Estimates for ideal, clean interfaces

Q: What does ML-r2SCAN+rVV10 give for a Ti₃O(0001) [P-31c]/Ga(100) [Cmce] stack?
A: The interface separation energy is 3.43 J m⁻².

Q: What does ML-r2SCAN+rVV10 give for P4/mmm MnIr(101) on P-31m Ta2N(11-2-1)?
A: The interface separation energy is 4.24 J m⁻².

Task: estimate the ML-r2SCAN+rVV10 result for a FePd(001) [P4/mmm]/SrZnF₄(001) [I4₁/a] stack (remark: this method failed a lab check: work of separation).
Answer: interface separation energy 1.17 J m⁻²

Q: What does ML-r2SCAN+rVV10 give for a ZrW₂(110) [Fd-3m]/Cu₃NbSe₄(110) [P-43m] stack (remark: this method failed a lab check: work of separation)?
A: The interface separation energy is 2.97 J m⁻².

Task: estimate the ML-r2SCAN+rVV10 result for a PdSe₂(001) [Pbca]/NaHF₂(01-12) [R-3m] stack.
Answer: interface separation energy 0.18 J m⁻²

Task: estimate the ML-r2SCAN+rVV10 result for a Hf₂Ge(211) [I4/mcm]/LaMg₂(110) [Fd-3m] stack.
Answer: interface separation energy 2.21 J m⁻²

Task: estimate the ML-r2SCAN+rVV10 result for a NdGa₂(10-12) [P6/mmm]/NiSb(10-11) [P6₃/mmc] stack.
Answer: interface separation energy 2.58 J m⁻²

Task: estimate the ML-r2SCAN+rVV10 result for a ZnGeN₂(010) [Pna2₁]/LaTaO₄(001) [P2₁/c] stack.
Answer: interface separation energy 0.97 J m⁻²

Task: estimate the ML-r2SCAN+rVV10 result for a SrSn₂As₂(0001) [R-3m]/Ni₂Si(001) [Pnma] stack.
Answer: interface separation energy 1.59 J m⁻²

Task: estimate the ML-r2SCAN+rVV10 result for a Ni₃Sn₄(001) [C2/m]/SrF₂(110) [Fm-3m] stack (remark: this method failed a lab check: work of separation).
Answer: interface separation energy 0.43 J m⁻²

Q: What does ML-r2SCAN+rVV10 give for a Ru₇B₃(0001) [P6₃mc]/CaI₂(0001) [P-3m1] stack (remark: this method failed a lab check: work of separation)?
A: The interface separation energy is 0.61 J m⁻².

Q: What does ML-r2SCAN+rVV10 give for Pm-3m TmAu(111) on Fm-3m Au(110)?
A: The interface separation energy is 3.41 J m⁻².